A fitted model's guesses for real and hypothetical materials (not calculations):

| crystal | space group | system | theory | remark | result |
|---|---|---|---|---|---|
| SrVPdO3F4 | P-6m2 | - | ML-r²SCAN | - | shear modulus 32.7 GPa |
| Ru7Sr2B8 | P42/m, No. 84 | - | ML-r²SCAN | - | plasma frequency 1.85 eV |
| antiperovskite Ti3InN(111)/monoclinic YTaO4(010) interface, fit 3 | - | - | ML-r²SCAN+rVV10 with HSE06 band edges | this method failed a lab check | electron barrier 0.97 eV |
| a-ZrPOx (Zr:P = 51:49) | - | - | ML-r²SCAN+rVV10 | a learned potential made the glass | density 3.81 g/cm³ |
| NbHfSc2Si2 | P-4m2, No. 115 | - | ML-r²SCAN | - | bulk modulus 116 GPa |
| Nb2Ba2O5N | I4/mmm, No. 139 | point defect V_O^0, O-rich | ML-r²SCAN | - | defect formation energy 6.16 eV |
| InAlP (In fraction 0.9375)/In0.3125Al0.6875As0.9375Sb0.0625 heterojunction on AlAs0.4375Sb0.5625(001) | - | - | ML-HSE06 + SOC | this method failed a lab check | hole barrier from the first layer into the second -0.24 eV |
| (114) ZnNi2Ge3 surface | P-4m2, No. 115 | - | ML-RPBE | - | adsorption energy of CH3 by RPBE 0.83 eV |
| (013) MnP-type cobalt monoarsenide surface | - | - | ML-RPBE | - | adsorption energy of H by RPBE -0.03 eV |
| RuNa3O5 | P3121, No. 152 | - | ML-HSE | - | electronic permittivity 3.62 |
| NiBaO2 | Cmcm, No. 63 | point defect Rb_Ba | ML-DD-RSH-CAM | further charges may be stable | transition level above valence band (+1/0) 0.47 eV |
| pyrochlore Ca2Nb2O7(110) on tetragonal LaOF(001) | - | - | ML-r²SCAN+rVV10 with HSE06 band edges | - | valence offset (film less substrate) 0.43 eV |
| a-Lu–Sb–Te (33 at.% Lu, 38 at.% Sb and 29 at.% Te) | - | - | ML-r²SCAN+rVV10 | a learned potential made the glass | Young's modulus 42.9 GPa |
| YGaO3/Na0.5Ag0.5SbO3 heterojunction on LaInO3(001) | - | - | an ML model of a dielectric-dependent hybrid + SOC | this method failed a lab check | hole barrier from the first layer into the second -0.56 eV |
| antifluorite K2S(111) on orthorhombic ScAlN2(010) [wurtzite (10-10)] | - | - | ML-r²SCAN+rVV10 with HSE06 band edges | - | valence offset (film less substrate) -1.05 eV |
| amorphous In46W31Bi23 oxide | - | - | ML-r²SCAN with HSE06's shift | a learned potential made the glass; this method failed a lab check | predicted Tauc gap 3.67 eV |
| libethenite-type zinc hydroxide phosphate | - | - | ML-r²SCANh | - | electronic permittivity 2.79 |
| a-GaZrInOx (Ga:Zr:In = 52:30:18) | - | - | ML-r²SCAN+rVV10 | a learned potential made the glass | formation energy -2.50 eV/atom |
| (0001) AlSi2Te3 surface | P-3m1, No. 164 | - | ML-r²SCAN+rVV10 | - | work function 4.35 eV |
| Ni13La6Si4 | Im-3m, No. 229 | nickel–silicon anti-site defect pair, charge: 0 | ML-r²SCAN | - | energy to exchange two nearby atoms 1.33 eV |
| Si2SbAs3 | Pbam | - | ML-HSE | - | electronic permittivity 9.8 |
| R-3m RbPrSe2(0001) on P-3m1 CaO2H2(0001) | - | - | ML-r²SCAN+rVV10 with HSE06 band edges | 4f levels left out | valence offset (film less substrate) 3.76 eV |
| CdYbP2O7 | P-1, No. 2 | point defect V_Cd^0, Cd-rich | ML-r²SCAN | - | defect formation energy 0.18 eV |
| (0001) Bi35In35MnO surface | P-6, No. 174 | - | ML-RPBE | - | adsorption energy of N by RPBE 1.01 eV |
| VLiNa2O4 | P-1, No. 2 | - | ML-HSE | - | electronic permittivity 2.67 |
| In4CuPd2 | R-3m, No. 166 | - | ML-r²SCAN | - | shear modulus 23.7 GPa |
| Ir2LaSe | P4/mmm, No. 123 | - | ML-r²SCAN | - | plasma frequency 4.42 eV |
| Mn6Zn3CoSi2 | C2 | - | ML-r²SCAN | - | predicted band gap 0.00 eV |
| Zn10Pd9 | Immm, No. 71 | - | ML-r²SCAN | - | predicted band gap 0.00 eV |
| Y3(BO3)S3 | P-1 | neutral B vacancy, B-rich | ML-r²SCAN | - | defect formation energy 6.95 eV |
| C6H19N4O7P | P21, No. 4 | - | ML-r²SCAN | without LO-TO splitting | top optical phonon 3540 cm-1 |
| Lu3Be on a-Al2O3 | - | - | ML-r²SCAN | a learned potential made the glass | unrelaxed work of separation 4.19 J/m² |